Estimates only: a machine-learned model predicted what each named method would give, and no value below is a calculation or measurement. Some random noise has been added.

Property: dopant segregation energy; system: TiPt3 on Si(111) with interstitial Ti at the interface (remark: an idealized interface); surrogate r2SCAN value: about -2.3 eV.
For the energy of segregation (dopant at the optimal interface site minus dopant in the semiconductor) for the Ag interstitial at the interface that Ge(111) forms with Os (remark: an idealized interface), the surrogate r2SCAN value is -1.3 eV.
Q: What is the surrogate r2SCAN interface segregation energy for the Au2Ga/Si(001) interface with an interstitial Ni atom (remark: an idealized interface)? A: -0.89 eV.
Next is the Zn_Si substitutional defect located at the Si(111)/Rh boundary (remark: an idealized interface), where surrogate r2SCAN puts the interface segregation energy at -1.6 eV.
As for Sb on the Si sublattice in the interfacial region of Ni3Ge/Si(110) (remark: an idealized interface), the interfacial segregation energy with surrogate r2SCAN comes out at -0.9 eV.
Within surrogate r2SCAN, the segregation energy per atom (most stable interface position minus a position inside the semiconductor) for the Cr (bcc)/Si(111) interface with a single Zn atom replacing Si (remark: an idealized interface) comes to about -1.5 eV.
In surrogate r2SCAN, the segregation energy (final minus initial energy as the dopant leaves the semiconductor interior for the best interface site) associated with the Bi_Si substitutional defect located at the Si(001)/amorphous Zr0.6Tm0.4O1.54N0.17 boundary (remark: an idealized interface; a learned potential made the glass) is -1.19 eV.
The interfacial segregation energy (energy at the preferred interface site, taking the semiconductor interior as zero) that surrogate r2SCAN assigns to an interstitial W atom at the buried interface of ScRh-covered Si(001) (remark: an idealized interface) is -2.25 eV.
In this work, the interfacial segregation energy (energy at the preferred interface site, taking the semiconductor interior as zero) for substitutional C at the interface that Si(111) forms with Zr2Si (remark: an idealized interface) at the surrogate r2SCAN level is about -0.9 eV.
Next is a substitutional P atom at the interface that Si(111) forms with HfRh (remark: an idealized interface), where surrogate r2SCAN puts the interfacial segregation energy (energy at the preferred interface site, taking the semiconductor interior as zero) at -1.1 eV.
When one Se atom in place of a host Si atom at the interface between HfGe2 and Si(110) (remark: an idealized interface) is treated with surrogate r2SCAN, the interface segregation energy is -2.2 eV.
Applied to the Pd_i defect at the interface between Ta2B and Si(111) (remark: an idealized interface), surrogate r2SCAN gives the dopant segregation energy (positive if the dopant prefers the semiconductor interior to every interface site) as -2.10 eV.
